Properties predicted by machine learning (not first-principles results).

monolayer antimonene on CuZn(110) by ML-r²SCAN+rVV10 with HSE06 band edges (remark: this method failed a lab check) -> electron barrier 0.62 eV
Ta2KS7O3 (P2_1, #4) by ML-DFT (r2SCAN) -> mean linear thermal expansion at 300 K 16.7 ppm/K
MnCs2Te2 (P6_3/mcm, #193) by ML-hybrid DFT (HSE06) -> predicted band gap 2.86 eV
YB12 (Fm-3m, #225) by ML-PBEsol + spin-orbit coupling -> resistivity at 300 K 8.5 μΩ cm
InSe (0001) [R3m] with a CuI (110) [F-43m] overlayer, lattice match 2 by ML-r²SCAN+rVV10 with HSE06 band edges -> valence offset (film less substrate) 0.27 eV
Ru2VSiC (Cmcm, #63) by ML-DFT (r2SCAN) -> shear modulus 102 GPa
Sr3SbP4O16 (Pm, #6) by ML-r²SCAN+U -> electron effective mass 3.9 m_e
BiV6ScLi3O18 (Pban, #50) by ML-DFT (r2SCAN) -> shear modulus 43.3 GPa
TaInRa2O6 (Fm-3m, #225) by ML-DFT (r2SCAN) -> electron effective mass 1.50 m_e
monoclinic Ga2CaO4 by ML-r²SCAN+U+rVV10 -> formation energy -2.51 eV/atom
IrNi2Re3 (Pmma, #51) by ML-DFT (r2SCAN) (remark: without LO-TO splitting) -> highest zone-center phonon 265 cm-1
In2TeSe2 (C2/m, #12) by ML-r²SCAN+rVV10 (remark: without LO-TO splitting) -> highest zone-center phonon 222 cm-1